Values estimated by a neural network for known or invented materials (not first-principles results).

With ML-HSE06 hybrid DFT, we obtain for SrAg2F8 [I422] a predicted band gap of 3.76 eV.
With ML-r2SCANh, we obtain for Ge$_2$O$_5$W [Pbcn] (remark: without LO-TO splitting) a highest zone-center phonon frequency of 963 cm-1.